Machine-learning estimates, not calculations

According to ML-r2SCAN+rVV10, P63/mmc Er(0001) on F-43m AlSb(110) (remark: this method failed a lab check: work of separation) has a work per unit area to separate the interface into two free surfaces of 2.12 J m⁻².
According to ML-r2SCAN+rVV10, the fcc Pb (111)/hexagonal Zn (0001) interface has a work per unit area to separate the interface into two free surfaces of 1.01 J m⁻².
According to ML-r2SCAN+rVV10, P-3m1 SiTe2(0001) on P212121 GeF2(101) (remark: this method failed a lab check: work of separation) has a work per unit area to separate the interface into two free surfaces of 0.18 J m⁻².
According to ML-r2SCAN+rVV10, I4/mmm Pt2Si(100) on Fm-3m Ca(100) has a work per unit area to separate the interface into two free surfaces of 2.97 J m⁻².
At the ML-r2SCAN+rVV10 level, the cubic BaMoO3 (100)/cubic TiNiSn (100) interface (remark: this method failed a lab check: work of separation) shows a work per unit area to separate the interface into two free surfaces of 2.49 J m⁻².
According to ML-r2SCAN+rVV10, the cubic YB6 (111)/cubic Pd3Sn (111) interface has a work per unit area to separate the interface into two free surfaces of 2.84 J m⁻².
At the ML-r2SCAN+rVV10 level, P4/nmm TmOI(001) on P63mc ZnO(11-20) shows a work per unit area to separate the interface into two free surfaces of 0.47 J m⁻².
According to ML-r2SCAN+rVV10, the orthorhombic Mo2C (111)/cubic NbC (100) interface has a work per unit area to separate the interface into two free surfaces of 3.37 J m⁻².
At the ML-r2SCAN+rVV10 level, Fd-3m LaRu2(100) on Fm-3m SrS(100) (remark: this method failed a lab check: work of separation) shows a work per unit area to separate the interface into two free surfaces of 1.09 J m⁻².
At the ML-r2SCAN+rVV10 level, the rhenium trioxide-type ReO3 (110)–Ag (001) interface (remark: this method has passed no lab check, and failed one on pairs that react) shows a reversible work per unit area to separate the interface into two free surfaces of 0.77 J m⁻².
At the ML-r2SCAN+rVV10 level, the bcc Cs (110)/fcc Pt (110) interface shows a work per unit area to separate the interface into two free surfaces of 1.45 J m⁻².
At the ML-r2SCAN+rVV10 level, the cubic RuAl (100)/sulvanite-type Cu3TaTe4 (100) interface (remark: this method failed a lab check: work of separation) shows a work per unit area to separate the interface into two free surfaces of 2.79 J m⁻².
At the ML-r2SCAN+rVV10 level, the anti-ThCr2Si2-type Gd2BiO2 (001)/δ-NbN (100) interface shows a work per unit area to separate the interface into two free surfaces of 2.05 J m⁻².
At the ML-r2SCAN+rVV10 level, the cubic LaPd3 (110)/orthorhombic Cr3C2 (001) interface shows a work per unit area to separate the interface into two free surfaces of 3.32 J m⁻².
According to ML-r2SCAN+rVV10, the molybdenum disilicide-type MoSi2 (001)–In (101) interface (remark: this method has passed no lab check, and failed one on pairs that react) has a reversible work per unit area to separate the interface into two free surfaces of 1.65 J m⁻².
According to ML-r2SCAN+rVV10, I4/mmm In(101) on R-3m CsICl2(12-32) (remark: this method failed a lab check: work of separation) has a work per unit area to separate the interface into two free surfaces of 0.25 J m⁻².
At the ML-r2SCAN+rVV10 level, the hexagonal Nb3Te4 (10-10)/tetragonal CaMoO4 (001) interface (remark: this method failed a lab check: work of separation) shows a work per unit area to separate the interface into two free surfaces of 0.96 J m⁻².
At the ML-r2SCAN+rVV10 level, the antifluorite-type Na2O (111)–Sn (100) interface (remark: this method failed a lab check: a work of adhesion's change between two substrates) shows a reversible work per unit area to separate the interface into two free surfaces of 0.43 J m⁻².
At the ML-r2SCAN+rVV10 level, the rhombohedral Ti5Al2C3 (0001)/WC-type MoP (10-10) interface shows a work per unit area to separate the interface into two free surfaces of 4.54 J m⁻².
According to ML-r2SCAN+rVV10, the tetragonal ZrH2 (101)/rock-salt NdTe (100) interface has a work per unit area to separate the interface into two free surfaces of 1.13 J m⁻².
At the ML-r2SCAN+rVV10 level, F-43m CdS(110) on I-42d CdSnAs2(110) shows a work per unit area to separate the interface into two free surfaces of 1.13 J m⁻².
According to ML-r2SCAN+rVV10, Pm-3m Pd3Sn(111) on Im-3m Fe(100) has a work per unit area to separate the interface into two free surfaces of 3.2 J m⁻².
According to ML-r2SCAN+rVV10, the cubic HoTl (111)/orthorhombic TiGe2 (010) interface has a work per unit area to separate the interface into two free surfaces of 2.61 J m⁻².
According to ML-r2SCAN+rVV10, the tetragonal WB (001)/trigonal Te (10-10) interface (remark: this method failed a lab check: work of separation) has a work per unit area to separate the interface into two free surfaces of 1.5 J m⁻².
According to ML-r2SCAN+rVV10, the cubic LiZn (100)/hexagonal Ru (10-10) interface has a work per unit area to separate the interface into two free surfaces of 3.09 J m⁻².
According to ML-r2SCAN+rVV10, the NaTl-type LiGa (110)/hexagonal PtSn (10-11) interface has a work per unit area to separate the interface into two free surfaces of 2.22 J m⁻².
At the ML-r2SCAN+rVV10 level, the C15 ScNi2 (111)/cubic InAs (110) interface (remark: this method failed a lab check: work of separation) shows a work per unit area to separate the interface into two free surfaces of 2.34 J m⁻².
At the ML-r2SCAN+rVV10 level, Pm-3m NbIr3(111) on Pm-3m RuAl(100) shows a work per unit area to separate the interface into two free surfaces of 5.17 J m⁻².
At the ML-r2SCAN+rVV10 level, the hexagonal Hf5Al3N (10-11)/cubic Ir (111) interface shows a work per unit area to separate the interface into two free surfaces of 4.8 J m⁻².
According to ML-r2SCAN+rVV10, the rhombohedral Ni3S2 (10-11)/hexagonal Hf5Ge3 (10-10) interface has a work per unit area to separate the interface into two free surfaces of 3.34 J m⁻².
According to ML-r2SCAN+rVV10, the rock-salt PaN (100)/bcc W (110) interface has a work per unit area to separate the interface into two free surfaces of 3.25 J m⁻².
According to ML-r2SCAN+rVV10, Pm-3m Ba3SnO(100) on P-62m Pd2Ge(10-10) has a work per unit area to separate the interface into two free surfaces of 1.95 J m⁻².